Ca$_{10}$O$_{24}$P$_{6}$Te (space group P-3, #147) was studied in ML-r²SCAN and HSE06, where its static dielectric constant equals 12.5.
Within ML-r²SCAN and r²SCAN+rVV10, ordered Cs$_{0.5}$K$_{0.5}$I (space group R-3m, #166) is found to have a static dielectric constant of 5.20.
Within ML-HSE06 hybrid DFT, Gd8W9Te3O48 (space group R3) is found to have a static dielectric constant of 8.8.
Within ML-r²SCAN and r²SCAN+rVV10, RaTe$_{4}$Tl$_{2}$ (space group I422, #97) is found to have a static dielectric constant of 19.6.
Within ML-r2SCAN meta-GGA, Y3ONPo2 (space group P1) is found to have a static dielectric constant of 19.3.
ordered InTe$_{0.5}$S$_{0.5}$ (space group P3m1, #156) was studied in ML-r²SCAN and r²SCAN+rVV10, where its static dielectric constant equals 10.5.
Within ML-r2SCAN meta-GGA, Sr2GdAlBi4O12 (space group P1) is found to have a static dielectric constant of 30.7.
BaAl2O4 (space group P63) was studied in ML-r2SCAN meta-GGA, where its static dielectric constant equals 10.9.
O$_{5}$RuSe (space group C2/c, #15) was studied in ML-r²SCAN and HSE06, where its static dielectric constant equals 21.9.
Within ML-DFT (PBEsol), Bi$_{7}$MoO$_{28}$Si$_{8}$ (space group P1, #1) is found to have a static dielectric constant of 18.0.
Cs$_{2}$F$_{5}$La$_{3}$O$_{15}$Se$_{5}$ (space group P-1, #2) was studied in ML-r2SCAN meta-GGA, where its static dielectric constant equals 8.7.
BiLuO$_{3}$ (space group Pnma, #62) was studied in ML-r²SCANh, where its static dielectric constant equals 39.0.